Formula & Space group & System & Method & Remark & Result \\
\hline
Th2TcW3 & P63/mmc & (10-12) surface & ML-DFT (r2SCAN) & - & E_vac − EF 3.32 eV \\
BaTiInCu2BS7 & Cc & at a temperature of 300 K & ML-DFT (r2SCAN) & - & monoisotopic lattice thermal conductivity 0.79 W/(m·K) \\
Y2In contact on ZnO(10-10) & - & - & ML-r2SCAN with HSE06 band edges & this method failed a lab check & electron Schottky barrier -0.19 eV \\
La3AlN & Pm-3m & (210) face & ML-DFT (r2SCAN) & - & E_vac − EF 2.59 eV \\
Sn3Ge2 & R-3m & - & ML-DFT (r2SCAN) & - & K0 52 GPa \\
In0.4375Al0.3125Ga0.25P/Ge on Al0.875Ga0.125P(110) & - & - & ML-HSE06+SOC & this method failed a lab check & valence-band offset (In0.4375Al0.3125Ga0.25P minus Ge) -1.29 eV \\
a-Al2O3–largely disordered Sr3Ag interface & - & - & ML-DFT (r2SCAN) & a learned potential made the glass & unrelaxed W_sep 2.79 J/m² \\
GdScO3 & P6_3/mmc & - & ML-DFT (r2SCAN) & - & static εr 22.7 \\
Li2Nb3C4 & P63/mmc & - & ML-DFT (r2SCAN) & - & modulus of elasticity in shear 132 GPa \\
a-In0.54Mg0.37Sn0.09O1.36 & - & - & ML-r2SCAN+rVV10 & a learned potential made the glass & Young's modulus of elasticity 117 GPa \\
Zr2Y3Se & P6_3/mmc & (10-10) face & ML-RPBE & - & adsorption energy of atomic hydrogen at the GGA-RPBE level -1.00 eV \\
BaMgSnB2As6 & I-42m & - & ML-HSEsol & - & estimated bandgap 0.65 eV \\
Ti2CuAu & P4mm & - & ML-DFT (r2SCAN) & - & modulus of elasticity in shear 67 GPa \\
Ta4In3GaAs4 & Pm & - & ML-DFT (r2SCAN) & - & estimated bandgap 0.00 eV \\
Mo2OSe3 & P3m1 & - & ML-r2SCAN and r2SCAN+rVV10 & - & high-frequency dielectric constant 12.0 \\
amorphous Al68Ge18Y14 oxide & - & - & ML-r2SCAN with HSE06's shift & a learned potential made the glass; this method failed a lab check & estimated E_Tauc 5.14 eV \\